| Compound | Space group | System | Method | Result |
|---|---|---|---|---|
| HfZr₅Ga₄Ge₅Pt₄ | P4/mmm | - | ML-DFT (r2SCAN) | Debye characteristic temperature 303 K |
| SrCa(CO3)2 | C2 | - | ML-DFT (r2SCAN) | predicted direct gap Eg^dir 5.50 eV |
| C₁₀H₇N₃O | P1̄ | absolute temperature 300 K | ML-DFT (r2SCAN) | thermal diffusivity due to phonons 1.55 mm²/s |
| SnYLa₂S₄ | P2/m | - | ML-DFT (r2SCAN) | abs. cross section per particle volume (small sphere in water, 700–1350 nm) 17.9 μm²/μm³ |
| Sc₃HfCo₈ | P1̄ | - | ML-DFT (r2SCAN) | product of bulk resistivity and mean free path (ρ0λ) along the optimal axis 14.4 ×10⁻¹⁶ Ω m² |
| CaMg2Sc6 | Immm | - | ML-DFT (r2SCAN) | Poisson's ratio 0.257 |
| Sc₂WRu₃ | P3̄m1 | - | ML-DFT (r2SCAN) | N(EF) with SOC 0.213 per eV per atom |
| Zn₂₄In₂Co₃ | P1̄ | - | ML-DFT (r2SCAN) | d ln M/d ln V 2.83 |